1. barium(110) on tantalum nitride (11$\bar{2}$0) (ε-TaN type): ML-r2SCAN+rVV10 (remark: this method failed a lab check) work of separation 1.70 J m-2
2. antimony(0001) on Al-terminated 312 MAX-structured titanium aluminum carbide 312 (0001): ML-r2SCAN+rVV10 (remark: this method failed a lab check) work of separation 0.84 J m-2
3. Ga(010) on NaTaO3(120) (orthorhombic perovskite structure): ML-r2SCAN+rVV10 (remark: this method failed a lab check) work of separation 0.71 J m-2
4. Ba(110) on Ta-ended TaN(0001) (ε-TaN structure): ML-r2SCAN+rVV10 (remark: this method failed a lab check) work of separation 2.28 J m-2
5. strontium(111) on orthorhombic perovskite-structured sodium tantalate (120): ML-r2SCAN+rVV10 (remark: this method failed a lab check) work of separation 1.29 J m-2
6. palladium(001) on germanium dioxide (0001) (quartz type): ML-r2SCAN+rVV10 (remark: this method failed a lab check) work of separation 0.52 J m-2
7. CoAl(110) on KMgF3(110) (cubic perovskite structure): ML-r2SCAN+rVV10 (remark: this method failed a lab check) work of separation 0.59 J m-2
8. Pt3Sn(111) on NbB(111) (CrB structure): ML-r2SCAN+rVV10 (remark: this method failed a lab check) work of separation 3.84 J m-2
9. Os(0001) on LiF(001) (rock salt structure): ML-r2SCAN+rVV10 (remark: this method failed a lab check) work of separation 0.39 J m-2
10. iron(110) on calcium hexaboride-structured lanthanum hexaboride (111): ML-r2SCAN+rVV10 (remark: this method failed a lab check) work of separation 2.92 J m-2
11. V(110) on Ta2C(0001) (anti-CdI2 structure): ML-r2SCAN+rVV10 (remark: this method failed a lab check) work of separation 5.54 J m-2
12. titanium aluminide (101) on rock salt-structured vanadium carbide (110): ML-r2SCAN+rVV10 (remark: this method failed a lab check) work of separation 4.91 J m-2